Estimates for ideal, clean interfaces

formula	functional	ideal work of separation [J m-2]
P63mc ZnS(10-10) [4H polytype] on Pbcn MgTe2O5(010)	surrogate r2SCAN+rVV10	0.7